Estimates for ideal, clean interfaces

According to ML-predicted r²SCAN+rVV10, tetragonal Mo5Ge3 (101) on top of tetragonal Hf3Ge2 (110) has an ideal work of separation of 4.21 J/m^2.
According to ML-predicted r²SCAN+rVV10, Pnma Ir2Si(100) on Cmcm ZrGe2(010) has an ideal work of separation of 4.6 J/m^2.
According to ML-predicted r²SCAN+rVV10, CsCl-type TmTl (111) on top of AuCu3-type TmIn3 (110) has an ideal work of separation of 2 J/m^2.
According to ML-predicted r²SCAN+rVV10, hexagonal niobium diboride (10-11) on top of orthorhombic CaAg (010) has an ideal work of separation of 1.85 J/m^2.
At the ML-predicted r²SCAN+rVV10 level, face-centered cubic silver (100) on top of tetragonal hafnium dihydride (112) shows an ideal work of separation of 1.92 J/m^2.
According to ML-predicted r²SCAN+rVV10, Fm-3m Ag(100) on I4/mcm W2B(101) has an ideal work of separation of 2.92 J/m^2.
According to ML-predicted r²SCAN+rVV10, C15 YRh2 (100) on top of cubic calcium oxide (100) (remark: this method failed a lab check: work of separation) has an ideal work of separation of 1.1 J/m^2.
At the ML-predicted r²SCAN+rVV10 level, rhombohedral barium hexafluorostannate (01-12) on top of antifluorite potassium telluride (111) shows an ideal work of separation of 0.32 J/m^2.
At the ML-predicted r²SCAN+rVV10 level, stannite Cu2CdGeTe4 (110) on top of cubic barium fluoride (110) shows an ideal work of separation of 0.44 J/m^2.
According to ML-predicted r²SCAN+rVV10, rutile iridium oxide (100) on top of titanium disilicide (001) [Cmcm] has an ideal work of separation of 4.16 J/m^2.
According to ML-predicted r²SCAN+rVV10, tetragonal tungsten monoboride (001) on top of B1 sodium iodide (110) (remark: this method failed a lab check: work of separation) has an ideal work of separation of 0.56 J/m^2.
At the ML-predicted r²SCAN+rVV10 level, Fm-3m LaSe(100) on Fm-3m TbAs(100) shows an ideal work of separation of 1.48 J/m^2.
At the ML-predicted r²SCAN+rVV10 level, tetragonal germanium dioxide (110) on top of cubic rubidium auride (110) shows an ideal work of separation of 0.74 J/m^2.
At the ML-predicted r²SCAN+rVV10 level, monoclinic CuAl (001) on top of tetragonal Rb2HgO2 (001) (remark: this method failed a lab check: work of separation) shows an ideal work of separation of 0.43 J/m^2.
According to ML-predicted r²SCAN+rVV10, tetragonal tin (100) on top of face-centered cubic silver (110) has an ideal work of separation of 1.6 J/m^2.
At the ML-predicted r²SCAN+rVV10 level, the calcium (001)/MgB-ended magnesium diboride (10−14) interface (remark: this method has passed no lab check, and failed one on pairs that react) shows an ideal work of separation of 1.87 J/m^2.
According to ML-predicted r²SCAN+rVV10, Fm-3m TiC(100) on Fd-3m Lu2Ti2O7(100) (remark: this method failed a lab check: work of separation) has an ideal work of separation of 0.99 J/m^2.
At the ML-predicted r²SCAN+rVV10 level, hexagonal vanadium diboride (10-11) on top of rhombohedral TlErS2 (0001) (remark: this method failed a lab check: work of separation) shows an ideal work of separation of 0.51 J/m^2.
At the ML-predicted r²SCAN+rVV10 level, cubic ScAuSn (110) on top of monoclinic bismuth dioxide (11-1) shows an ideal work of separation of 3.19 J/m^2.
At the ML-predicted r²SCAN+rVV10 level, orthorhombic Ir2Si (001) on top of AlB2-type ThNi2 (10-11) shows an ideal work of separation of 4.09 J/m^2.
According to ML-predicted r²SCAN+rVV10, the CuAu (101)/baddeleyite-structured zirconia (111) interface (remark: this method failed a lab check: a work of adhesion's change between two substrates) has an ideal work of separation of 0.89 J/m^2.
According to ML-predicted r²SCAN+rVV10, orthorhombic FeAl6 (100) on top of tetragonal copper zinc germanium selenide (101) (remark: this method failed a lab check: work of separation) has an ideal work of separation of 1.5 J/m^2.
At the ML-predicted r²SCAN+rVV10 level, fluorite-type praseodymium dihydride (111) on top of face-centered cubic silver (111) shows an ideal work of separation of 1.45 J/m^2.
According to ML-predicted r²SCAN+rVV10, monoclinic bismuth diselenide (100) on top of orthorhombic osmium diphosphide (101) has an ideal work of separation of 1.54 J/m^2.